| formula | space group | case | functional | remark | result |
|---|---|---|---|---|---|
| Na3HPo | Pm-3m | (110) surface | ML-r²SCAN | - | ionization energy 3.4 eV |
| glassy Si0.6Mg0.4O0.97N0.42 | - | - | ML-r2SCAN+rVV10 | a learned potential made the glass | formation energy -2.4 eV/atom |
| TmAcO3 | Pnma | - | ML-HSE06 | - | electronic permittivity 4.0 |
| glassy HfO2–Al2O3–ZrO2 (63.1 mol% HfO2, 19 mol% Al2O3, 17.9 mol% ZrO2) | - | - | ML-r2SCAN+rVV10 | a learned potential made the glass | formation energy -3.6 eV/atom |
| Mo7Ni6 | R-3m | - | ML-r²SCAN | - | plasma frequency 2.7 eV |
| Cr(110) on SnO(001) (litharge structure) | - | - | ML-r2SCAN+rVV10 | this method failed a lab check | work of separation 1.6 J/m² |
| Ca(111) on BaO-ended BaTiO3(001) (cubic perovskite structure) | - | - | ML-r2SCAN+rVV10 | this method failed a lab check | work of separation 0.9 J/m² |
| MgSiP2 | I-42d | P vacancy | ML-r2SCAN with HSE06 band edges | further charges may be stable | transition level above valence band (+1/0) 1.1 eV |
| Mn5(SeO4)(OH)8 | P-1 | - | ML-HSE06 | - | predicted band gap 3.2 eV |
| Mg7CoV6O21Cl4 | Cmcm | neutral O vacancy defect, μ_O at the O-rich limit | ML-r2SCAN+U | - | formation energy 5.0 eV |
| monolayer Bi2Se3 on Mo(110) | - | - | ML-r2SCAN+rVV10 | - | unrelaxed work of separation 4.8 J/m² |
| Cu on amorphous HfSiO4 | - | - | ML-r²SCAN | a learned potential made the glass; this method failed a lab check | effective work function 4.3 eV |
| Mg2Be2As3 | C2/m | neutral Be vacancy defect, μ_Be at the Be-rich limit | ML-r²SCAN | - | formation energy 0.8 eV |
| glassy TiO2–ZrO2–HfO2–Ta2O5 (33.7 mol% TiO2, 32.6 mol% ZrO2, 28.4 mol% HfO2, 5.3 mol% Ta2O5) | - | - | ML-r2SCAN+rVV10 | a learned potential made the glass | density 6.4 g/cm³ |
| Ir | Fm-3m | single gallium impurity atom | ML-r²SCAN | - | heat of solution from its element -0.5 eV |
| CrRh on amorphous ZrO2 with 2 O/nm² between them | - | - | ML-r²SCAN | a learned potential made the glass | unrelaxed work of separation 2.8 J/m² |
| CoPd3Ge2 | P-62m | - | ML-r²SCAN | - | bulk modulus 162 GPa |
| YCu5/InGaAs2(001) | - | - | ML-r2SCAN with HSE06 band edges | this method failed a lab check | electron barrier -0.3 eV |
| PCl5 | P2_1/c | - | ML-HSE06 | - | predicted band gap 4.1 eV |
| TiGe2(010) (Fddd) on top of LaVO4(001) (P2_1/c) | - | - | ML-r2SCAN+rVV10 | this method failed a lab check | work of separation 0.9 J/m² |
| Nb2Si5W3 | P-6m2 | (10-10) surface | ML-r²SCAN | - | surface energy 2.2 J/m² |
| Tc5ReGe12 | P2/m | (111) slab | an ML model of the study of adsorption in HSE06 (starting from r2SCAN's structures) | - | adsorption energy of Cl by HSE06 -1.1 eV |
| BaSrIr | R-3m | - | ML-r2SCAN, from the Fermi surface | - | mean plasma frequency 2.5 eV |
| Tl4IBr3 | Cmmm | - | ML-HSE06 | - | predicted band gap 2.5 eV |
| amorphous Sb52Ge11Se19Te18 | - | - | ML-r2SCAN+rVV10 | a learned potential made the glass | formation energy 0.0 eV/atom |
| monolayer GeS on Al(111) | - | - | ML-r2SCAN+rVV10 | - | unrelaxed work of separation 0.6 J/m² |
| glassy Al2O3–GeO2–Ta2O5 (39.7 mol% Al2O3, 47.3 mol% GeO2, 13 mol% Ta2O5) | - | - | ML-r²SCAN | a learned potential made the glass | predicted gap with tail states 3.9 eV |
| W | Pm-3n | single tantalum impurity atom | ML-r²SCAN | - | heat of solution from its element -0.1 eV |
| LaScTiIr2 | I-4m2 | - | ML-r²SCAN | - | plasma frequency 3.1 eV |
| In2GeTe4 | I-4 | - | ML-DD-r2SCANH with spin-orbit coupling | - | predicted band gap 1.0 eV |
| Mn15In6NiP3Rh18 | Immm | - | ML-r²SCAN | - | predicted band gap 0.0 eV |
| TlZnAlF6 | Imma | - | ML-r²SCAN | - | electron effective mass 1.3 electron masses |